Machine-learning estimates, not calculations

{"compound": "rhombohedral GeTe(112̄0)/orthorhombic KAuO₂(010) interface", "method": "ML-r²SCAN+rVV10", "interfacial work of separation [J/m2]": 0.3}